formula; symmetry; theory; ε_2^inter(0.75 eV)
Sn6RhPd2; P-62m; ML-r2SCAN; 73
Al3PtGa2; Pmc2_1; ML-r2SCAN; 53
Ta4WCa5; P4/mmm; ML-r2SCAN; 39.3
RuRh2Pt2; Immm; ML-r2SCAN; 129
LaAu2Mo5; Immm; ML-r2SCAN; 56
Sr2La2Mg4Co3AgSn12; Pm; ML-r2SCAN; 31.8
Sc3N2Sb; P6_3/mmc; ML-r2SCAN; 31.2
VPdHf2; P4/mmm; ML-r2SCAN; 44.7
Y6Ag4Te5SeO2; Cmcm; ML-r2SCAN+rVV10; 10.3
HfZrRh2Cu2Ga2; R3; ML-r2SCAN; 32.3
YIrGa6; P4/mmm; ML-r2SCAN; 48.2
In4AsB3; P6_3/mmc; ML-r2SCAN; 42.1
V2Cu4ReGe2Rh18; P321; ML-r2SCAN; 96
Y2PtGe3; Fmmm; ML-r2SCAN; 18.3
MgNiRhZn; F-43m; ML-r2SCAN; 24.7
Ta3Cr8In; P3m1; ML-r2SCAN; 60
SrPtIn5; P4/mmm; ML-r2SCAN; 45.7
LiPt2Al4; R-3m; ML-r2SCAN; 40.0
La2HfSn3; Cm; ML-r2SCAN; 37.5
La3BC3; P4/mmm; ML-r2SCAN; 9.4
TiTaS4; C2/m; ML-r2SCAN+rVV10; 3.29
La2MgTe; Fm-3m; ML-r2SCAN; 38.5
Cu2AlSi3; P4mm; ML-r2SCAN; 37.7
Hf2Cu4ZnAg; P-3m1; ML-r2SCAN; 41.2